## LaGaO3/PbTi0.75Ge0.25O3 interface (substrate: NaNbO3(001))
an ML model of a dielectric-dependent hybrid with spin–orbit coupling results
remark: this method failed a lab check
valence band lineup (LaGaO3 measured from PbTi0.75Ge0.25O3): -1.29 eV

## LaAl0.5Ga0.5O3/CaHf0.25Ti0.75O3 interface (substrate: AgTa0.75Nb0.25O3(001))
an ML model of a dielectric-dependent hybrid with spin–orbit coupling results
remark: this method failed a lab check
valence band lineup (LaAl0.5Ga0.5O3 measured from CaHf0.25Ti0.75O3): 0.14 eV

## KTa0.5Sb0.5O3/Ca0.5Pb0.5ZrO3 interface (substrate: NdScO3(001))
an ML model of a dielectric-dependent hybrid with spin–orbit coupling results
remark: this method failed a lab check
valence band lineup (KTa0.5Sb0.5O3 measured from Ca0.5Pb0.5ZrO3): -1.43 eV

## BiAl0.5Lu0.5O3/SrHfO3 interface (substrate: SrZr0.75Sn0.25O3(001))
an ML model of a dielectric-dependent hybrid with spin–orbit coupling results
remark: this method failed a lab check
valence band lineup (BiAl0.5Lu0.5O3 measured from SrHfO3): 0.92 eV

## LaScO3/AgNbO3 on CaZr0.75Ti0.25O3(001)
an ML model of a dielectric-dependent hybrid with spin–orbit coupling results
remark: this method failed a lab check
valence band lineup (LaScO3 measured from AgNbO3): -0.88 eV

## β-Al1.25In0.5Ga0.25O3/β-Al0.75In0.5Ga0.75O3 interface (substrate: β-Al0.5Ga1.5O3(−201))
an ML model of a dielectric-dependent hybrid with spin–orbit coupling results
remark: this method failed a lab check
valence band lineup (β-Al1.25In0.5Ga0.25O3 measured from β-Al0.75In0.5Ga0.75O3): -0.19 eV

## β-(Al0.375Ga0.625)2O3/β-Al0.5In0.25Ga1.25O3 interface (substrate: β-Al0.25Ga1.75O3(010))
an ML model of a dielectric-dependent hybrid with spin–orbit coupling results
remark: this method failed a lab check
valence band lineup (β-Al0.75Ga1.25O3 measured from β-Al0.5In0.25Ga1.25O3): -0.09 eV

## β-(Al0.75In0.25)2O3/β-Al0.75In0.5Ga0.75O3 interface (substrate: β-Al0.5Ga1.5O3(−201))
an ML model of a dielectric-dependent hybrid with spin–orbit coupling results
remark: this method failed a lab check
valence band lineup (β-Al1.5In0.5O3 measured from β-Al0.75In0.5Ga0.75O3): -0.35 eV

## PbSn0.25Ti0.75O3/KNbO3 on SrHfO3(001)
an ML model of a dielectric-dependent hybrid with spin–orbit coupling results
remark: this method failed a lab check
valence band lineup (PbSn0.25Ti0.75O3 measured from KNbO3): 0.53 eV

## K0.5Na0.5TaO3/K0.5Ag0.5NbO3 interface (substrate: PbHf0.5Ge0.5O3(001))
an ML model of a dielectric-dependent hybrid with spin–orbit coupling results
remark: this method failed a lab check
valence band lineup (K0.5Na0.5TaO3 measured from K0.5Ag0.5NbO3): -0.47 eV

## β-AlGaO3/β-(Al0.75Ga0.25)2O3 interface (substrate: β-Al0.75Ga1.25O3(001))
an ML model of a dielectric-dependent hybrid with spin–orbit coupling results
remark: this method failed a lab check
valence band lineup (β-AlGaO3 measured from β-Al1.5Ga0.5O3): 0.17 eV

## LaAl0.25Y0.75O3/PbHf0.25Sn0.75O3 interface (substrate: PbHfO3(001))
an ML model of a dielectric-dependent hybrid with spin–orbit coupling results
remark: this method failed a lab check
valence band lineup (LaAl0.25Y0.75O3 measured from PbHf0.25Sn0.75O3): -0.55 eV

## Ca0.5Pb0.5HfO3/Sr0.5Pb0.5Sn0.5Ge0.5O3 on LaScO3(001)
an ML model of a dielectric-dependent hybrid with spin–orbit coupling results
remark: this method failed a lab check
valence band lineup (Ca0.5Pb0.5HfO3 measured from Sr0.5Pb0.5Sn0.5Ge0.5O3): 0.57 eV

## K0.5Na0.5SbO3/LaScO3 interface (substrate: Ba0.5Pb0.5ZrO3(001))
an ML model of a dielectric-dependent hybrid with spin–orbit coupling results
remark: this method failed a lab check
valence band lineup (K0.5Na0.5SbO3 measured from LaScO3): -0.19 eV

## β-Al1.25In0.25Ga0.5O3/β-Al0.5In0.25Ga1.25O3 on β-Al0.5In0.25Ga1.25O3(010)
an ML model of a dielectric-dependent hybrid with spin–orbit coupling results
remark: this method failed a lab check
valence band lineup (β-Al1.25In0.25Ga0.5O3 measured from β-Al0.5In0.25Ga1.25O3): -0.24 eV

## K0.5Ag0.5NbO3/AgNbO3 interface (substrate: KTaO3(001))
an ML model of a dielectric-dependent hybrid with spin–orbit coupling results
remark: this method failed a lab check
valence band lineup (K0.5Ag0.5NbO3 measured from AgNbO3): -0.40 eV

## β-Al1.25In0.5Ga0.25O3/β-In0.25Ga1.75O3 on β-Al0.5Ga1.5O3(001)
an ML model of a dielectric-dependent hybrid with spin–orbit coupling results
remark: this method failed a lab check
valence band lineup (β-Al1.25In0.5Ga0.25O3 measured from β-In0.25Ga1.75O3): -0.11 eV

## β-Al0.75In0.5Ga0.75O3/β-Al0.25In0.25Ga1.5O3 interface (substrate: β-Ga2O3(010))
an ML model of a dielectric-dependent hybrid with spin–orbit coupling results
remark: this method failed a lab check
valence band lineup (β-Al0.75In0.5Ga0.75O3 measured from β-Al0.25In0.25Ga1.5O3): 0.03 eV

## BaSnO3/KTaO3 interface (substrate: Ba0.5Pb0.5SnO3(001))
an ML model of a dielectric-dependent hybrid with spin–orbit coupling results
remark: this method failed a lab check
valence band lineup (BaSnO3 measured from KTaO3): -0.46 eV

## PbHf0.75Ti0.25O3/Ca0.5Pb0.5Sn0.5Ti0.5O3 interface (substrate: K0.5Ag0.5TaO3(001))
an ML model of a dielectric-dependent hybrid with spin–orbit coupling results
remark: this method failed a lab check
valence band lineup (PbHf0.75Ti0.25O3 measured from Ca0.5Pb0.5Sn0.5Ti0.5O3): -0.18 eV

## K0.5Ag0.5NbO3/SrZr0.25Sn0.75O3 interface (substrate: KTaO3(001))
an ML model of a dielectric-dependent hybrid with spin–orbit coupling results
remark: this method failed a lab check
valence band lineup (K0.5Ag0.5NbO3 measured from SrZr0.25Sn0.75O3): 0.98 eV

## β-Al1.25In0.25Ga0.5O3/β-Al1.5In0.25Ga0.25O3 interface (substrate: β-AlIn0.25Ga0.75O3(−201))
an ML model of a dielectric-dependent hybrid with spin–orbit coupling results
remark: this method failed a lab check
valence band lineup (β-Al1.25In0.25Ga0.5O3 measured from β-Al1.5In0.25Ga0.25O3): 0.07 eV

## β-AlIn0.5Ga0.5O3/β-(Al0.25Ga0.75)2O3 interface (substrate: β-Al1.25In0.25Ga0.5O3(001))
an ML model of a dielectric-dependent hybrid with spin–orbit coupling results
remark: this method failed a lab check
valence band lineup (β-AlIn0.5Ga0.5O3 measured from β-Al0.5Ga1.5O3): 0.08 eV

## BaSnO3/PbTiO3 interface (substrate: Sr0.5Ca0.5HfO3(001))
an ML model of a dielectric-dependent hybrid with spin–orbit coupling results
remark: this method failed a lab check
valence band lineup (BaSnO3 measured from PbTiO3): -1.67 eV